| Formula | Theory | Remark | Electron barrier from the first layer into the second [eV] |
|---|---|---|---|
| Al0.125Ga0.875As/Si0.125Ge0.875 on GaAs(001) | ML-HSE06 + spin-orbit coupling | this method failed a lab check | -0.04 |
| In0.1875Al0.8125As0.375P0.625/AlP on GaAs0.75Sb0.25(110) | ML-HSE06 + spin-orbit coupling | this method failed a lab check | -0.26 |
| In0.625Al0.25Ga0.125As/InP0.625Sb0.375 on AlAs0.75Sb0.25(001) | ML-HSE06 + spin-orbit coupling | this method failed a lab check | 0.07 |
| In$_{0.125}$Al$_{0.25}$Ga$_{0.625}$Sb/In$_{0.0625}$Ga$_{0.9375}$As$_{0.3125}$Sb$_{0.6875}$ heterojunction on GaAs$_{0.3125}$Sb$_{0.6875}$(001) | ML-HSE06 + spin-orbit coupling | this method failed a lab check | -0.46 |
| Zn0.4375Cd0.5625Se/Hg0.5Cd0.5Se0.625Te0.375 on CdS0.4375Te0.5625(001) | ML-HSE06 + spin-orbit coupling | this method failed a lab check | -0.60 |
| In$_{0.5625}$Al$_{0.0625}$Ga$_{0.375}$As/Ga$_{0.75}$In$_{0.25}$Sb heterojunction on In$_{0.5625}$Ga$_{0.4375}$As(110) | ML-HSE06 + spin-orbit coupling | this method failed a lab check | 0.56 |
| MgSe$_{0.6875}$S$_{0.3125}$/Zn$_{0.0625}$Cd$_{0.625}$Mg$_{0.3125}$S heterojunction on Zn$_{0.0625}$Cd$_{0.9375}$S(001) | ML-HSE06 + spin-orbit coupling | this method failed a lab check | -0.87 |
| GaP$_{0.125}$As$_{0.875}$/GaP$_{0.75}$As$_{0.25}$ heterojunction on GaAs(001) | ML-HSE06 + spin-orbit coupling | this method failed a lab check | 0.07 |